Surrogate-model predictions

- m-HfO2, La(Hf)–Fe(i): ML-DFT-HSE06 binding energy (positive if they attract) (La_Hf(-1) + Fe_i(+4) → La_Hf–Fe_i(+3)) 1.3 eV